Surrogate-model predictions

ML-estimated r2SCAN+rVV10 run on cubic Pb(111) on tetragonal IrO2(110) finished: work of separation W_sep = 1.94 J/m²
ML-estimated r2SCAN+rVV10 run on tetragonal NbRu(101) on tetragonal TeO2(100) (remark: this method failed a lab check: work of separation) finished: work of separation W_sep = 3.58 J/m²
ML-estimated r2SCAN+rVV10 run on P4/mmm TiAl(001) on I-42d CuBS2(110) (remark: this method failed a lab check: work of separation) finished: work of separation W_sep = 3.17 J/m²
ML-estimated r2SCAN+rVV10 run on cubic SrHg(110) on hexagonal LiPd(0001) finished: work of separation W_sep = 2.4 J/m²